Estimated by a model fitted to DFT

We ran ML-estimated r2SCAN+rVV10 on monoclinic NbAs₂ (201̄) on top of orthorhombic Cr₃C (001) and found that its work of separation W_sep is 4.2 J/m2.

When tetragonal MnPt (110) on top of orthorhombic Pt₃Ge₂ (001) is calculated with ML-estimated r2SCAN+rVV10, the work of separation W_sep is 2.77 J/m2.

We ran ML-estimated r2SCAN+rVV10 on P-3m1 HfTe2(0001) on P63/mmc Ta2AlC(0001) and found that its work of separation W_sep is 1.42 J/m2.

We ran ML-estimated r2SCAN+rVV10 on cubic PaIr₃ (100) on top of hexagonal YSF (101̄0) (remark: this method failed a lab check: work of separation) and found that its work of separation W_sep is 1.58 J/m2.

When P63/mmc Ti2AlN(10-10) on I4/mcm TiSb2(110) is calculated with ML-estimated r2SCAN+rVV10, the work of separation W_sep is 1.41 J/m2.

When hexagonal Co (101̄0) on top of orthorhombic BaZnF₄ (110) is calculated with ML-estimated r2SCAN+rVV10 (remark: this method failed a lab check: work of separation), the work of separation W_sep is 0.86 J/m2.

We ran ML-estimated r2SCAN+rVV10 on cubic Nb (110) on top of orthorhombic Cr₃C₂ (001) and found that its work of separation W_sep is 5.34 J/m2.

We ran ML-estimated r2SCAN+rVV10 on cubic HfIr₃ (100) on top of tetragonal MgH₂ (110) (remark: this method failed a lab check: work of separation) and found that its work of separation W_sep is 3.04 J/m2.